Learned estimates of DFT results for possibly hypothetical materials (not simulated directly).

When the (100) surface plane of SnScSr2O6 (space group Fm-3m) is calculated with ML-DFT (r2SCAN), the work function is 4.89 eV.
When the (11-1) surface plane of NiBa2P3 (space group P2_1/c) is calculated with ML-r²SCAN+rVV10, the work function is 3.02 eV.
When the (221) surface of GdThCo8GaGe (space group Cmm2) is calculated with ML-DFT (r2SCAN), the work function is 3.93 eV.
We ran ML-DFT (r2SCAN) on the (102) surface plane of WCo3Hf4 (space group P-4) and found that its work function is 3.96 eV.
When the (110) surface plane of Ni7Zr3 (space group C2/m) is calculated with ML-DFT (r2SCAN), the work function is 3.98 eV.
We ran ML-DFT (r2SCAN) on the (041) surface plane of Ni5Mn2Si (space group Pbam) and found that its work function is 4.84 eV.
We ran ML-DFT (r2SCAN) on the (001) surface plane of FeCaGeN (space group P4/nmm) and found that its work function is 2.30 eV.
When the (102) surface plane of Ni10Cu8CrSr (space group P4/mmm) is calculated with ML-DFT (r2SCAN), the work function is 4.08 eV.